Read every value below as a machine-learned estimate of what the stated method would give, not as a calculation or measurement. Some random noise has been added.

Within surrogate r2SCAN, the solute segregation energy (energy with the dopant at its preferred interface site less that with it in the semiconductor) for a substitutional Ga atom at the junction of CoSi (FeSi type) and Si(111) (remark: an idealized interface) comes to -1.28 eV.
The surrogate r2SCAN solute segregation energy (energy with the dopant at its preferred interface site less that with it in the semiconductor) for one vanadium atom in an interstitial position at the interface of amorphous La2O3 on Si(001) (remark: an idealized interface; a learned potential made the glass) is about 0.3 eV.
This section concerns interstitial Zn where Mo8P5 (relaxed from COD 1527600) meets Si(111) (remark: an idealized interface), whose segregation energy (best interface site versus semiconductor bulk, negative values favour pile-up) in surrogate r2SCAN is -1.96 eV.
For a single Cl interstitial at the interface that Si(111) forms with Os (hcp) (remark: an idealized interface), we find the surrogate r2SCAN dopant segregation energy to be -3.08 eV.
With surrogate r2SCAN, the energy of segregation (dopant at the optimal interface site minus dopant in the semiconductor) for one O atom in an interstitial position at the interface between W and Si(001) (remark: an idealized interface) is -0.5 eV.
When interstitial Ag at the interface of amorphous Y0.6B0.4O1.5 on Si(001) (remark: an idealized interface; a learned potential made the glass) is treated with surrogate r2SCAN, the dopant segregation energy is -0.9 eV.
In the surrogate r2SCAN description of substitutional C on the Si site at the Si(001) face beneath a layer of Ti3Cu4 (remark: an idealized interface), the interfacial segregation energy (energy at the preferred interface site, taking the semiconductor interior as zero) is -1.8 eV.
With exchange and correlation described by surrogate r2SCAN, the bulk-to-interface segregation energy for the As-on-Ge substitution at the plane of contact between Zr5Ge3 and Ge(111) (remark: an idealized interface) is -1.55 eV.
Surrogate r2SCAN predicts the segregation energy (best interface site versus semiconductor bulk, negative values favour pile-up) for a single O interstitial at the junction of ErSi and Ge(001) (remark: an idealized interface) to be about -2.86 eV.
Within the surrogate r2SCAN approximation, the bulk-to-interface transfer energy (dopant energy at the best interface site minus that in the semiconductor) for an interface between amorphous Zn0.7Zr0.3O1.3 and Si(001) containing Zn at a site normally held by Si (remark: an idealized interface; a learned potential made the glass) takes the value 0.32 eV.
In surrogate r2SCAN, the interface segregation energy (lowest-energy interface site minus semiconductor bulk site) associated with the Zn/Si(111) interface with the Ta_i defect (remark: an idealized interface) is -2.0 eV.
